# Machine-learning estimates for materials that may not exist (not calculations)

With ML-r2SCAN+rVV10 with HSE06 band edges, we obtain for a chromium aluminum carbide (10-10) (P6_3/mmc) contact on sodium chloride (100) (Fm-3m), lattice match 3 (remark: this method failed a lab check) an n-type Schottky barrier height of 2.5 eV.
With ML-r²SCAN, we obtain for PrHf2Ga2Pt2CN (space group I4/mmm, #139) a formation energy per atom of -1.1 eV per atom.
With ML-HSE, we obtain for interstitial F in Cs2VCl4F2 (space group C2/m) (remark: further charges may be stable) a (0/-) charge transition level above the VBM of 1.7 eV.
With ML-r²SCAN, we obtain for a neutral Co vacancy in Y2CoAtC3 (space group P4/mmm) (Co-rich) a formation energy of 1.6 eV.
Calculations on the amorphous TaO1.82N0.45/silicon interface with ML-r2SCAN with hybrid band edges (remark: a learned potential made the glass; this method failed a lab check) yield an electron barrier from Si into Ta1O1.82N0.45 of 0.3 eV.
Calculations on the Mo3Pb/amorphous alumina interface, interfacial oxygen 4.5 nm⁻² with ML-r²SCAN (remark: a learned potential made the glass; this method failed a lab check) yield an EWF of 4.7 eV.
With ML-r²SCAN, we obtain for the (10-1) surface of Y3AsTe (space group P21/m) a vacuum work function of 3.1 eV.
Calculations on the (112) face of V7Y2Mo2 intermetallic (space group C2/m, #12) with ML-r²SCAN yield a vacuum work function of 3.6 eV.
With ML-r2SCAN+rVV10 with HSE06 band edges, we obtain for zinc sulfide (111)A (F-43m)/silver indium oxide (01-12) (R-3m) a hole barrier from ZnS into AgInO2 of 0.2 eV.
Calculations on Mn5Ga3 intermetallic (space group I4/mmm, #139) with ML-r²SCAN yield a compression modulus of 87 GPa.
Calculations on Y2RuO7 (yttrium ruthenium oxide) (space group C2/m, #12) with ML-r2SCANh yield a static relative permittivity of 19.
With ML-r²SCAN, we obtain for the (102) face of Sc2PdO (scandium palladium oxide) (space group C2/m, #12) a vacuum work function of 3.2 eV.
Calculations on zirconium nitride chloride monolayer contacted by rhodium(100) with ML-r2SCAN+rVV10 with HSE06 band edges (remark: this method failed a lab check) yield an n-type Schottky barrier height of 0.2 eV.
Calculations on PbLa5Te4 (lead lanthanum telluride) (space group I4/m, #87) with ML-r2SCAN+rVV10 yield a Drude plasma frequency of 3.7 eV.
With ML-GGA-PBEsol, we obtain for TiPdZn (space group P63/mmc) a shear modulus μ of 50 GPa.
Calculations on Ba2ScTiAlO7 (space group P-1, #2) with ML-DD-RSH-CAM with spin-orbit coupling yield an estimated E_g of 6.6 eV.
With ML-r2SCAN+U, we obtain for KVTeO6 (space group Cc, #9) an estimated E_g of 2.4 eV.
With ML-r2SCAN+rVV10 with HSE06 band edges, we obtain for tetracalcium trialuminate (100) (I-43m)/calcium magnesium nitride (0001) (P-3m1) a hole barrier from Ca4Al6O13 into CaMg2N2 of -3.6 eV.
With ML-r2SCAN with HSE06 band edges, we obtain for YGa on top of AlGaN2(0001) (remark: this method failed a lab check) an n-type Schottky barrier height of 1.0 eV.
With ML-HSE06 + spin-orbit coupling, we obtain for the Zn0.1875Mg0.8125S/zinc selenide interface, strained to MgS0.5Se0.5 (001) (remark: this method failed a lab check) a hole barrier from Zn0.1875Mg0.8125S into ZnSe of -1.4 eV.
With ML-r2SCAN+rVV10, we obtain for the LuI3 homobilayer (remark: this method failed a lab check) a work of separation of 0.18 J/m².
Calculations on the (151) face of BaGa2Se4 (barium gallium selenide) (space group Cccm, #66) (from the bulk band edges) with ML-HSE yield an IP of 5.9 eV.
With ML-HSE06 + spin-orbit coupling, we obtain for the Si0.3125Ge0.6875/gallium arsenide interface, strained to Ge (110) (remark: this method failed a lab check) an electron barrier from Si0.3125Ge0.6875 into GaAs of 0.0 eV.
With ML-r2SCAN with hybrid band edges, we obtain for the amorphous B0.6Ge0.4O1.7/gallium nitride interface (remark: a learned potential made the glass; this method failed a lab check) an electron barrier from GaN into B0.6Ge0.4O1.7 of 2.7 eV.
Calculations on CaY2Zr2In5Fe2Au3(10-1) (space group P2/m, #10) with ML-r²SCAN yield a vacuum work function of 3.7 eV.
Calculations on the (102) face of RhAu2B (rhodium gold boride) (space group P4/mmm, #123) with an ML model of the study of adsorption in HSE06 (starting from r2SCAN's structures) yield a HSE06 adsorption energy of O of 0.0 eV.
Calculations on Mg3(BO3)2(0001) (space group R-3, #148) with ML-r2SCAN+rVV10 yield an IP of 5.7 eV.
With ML-r²SCAN, we obtain for a neutral missing Sc atom in Sc2Ir3Ga intermetallic (space group P-3m1, #164) (Sc-rich conditions) a formation energy of 3.4 eV.
Calculations on the amorphous Zr0.9Sr0.1O1.9/tungsten diselenide monolayer interface with ML-r2SCAN with hybrid band edges (remark: a learned potential made the glass; this method failed a lab check) yield an electron barrier from WSe2 into Zr0.9Sr0.1O1.9 of 1.5 eV.
Calculations on the SrSn0.5Ti0.5O3/strontium titanate interface, strained to PbTiO3 (001) with an ML model of a dielectric-dependent hybrid + spin-orbit coupling (remark: this method failed a lab check) yield an electron barrier from SrSn0.5Ti0.5O3 into SrTiO3 of -1.3 eV.
Calculations on YIn3 on diamond(110) with ML-r2SCAN with HSE06 band edges (remark: this method failed a lab check) yield an n-type Schottky barrier height of 4.1 eV.
With ML-r²SCAN, we obtain for the (201) face of Co6Ru6OsAl intermetallic (space group C2/m, #12) a surface energy σ of 2.5 J/m².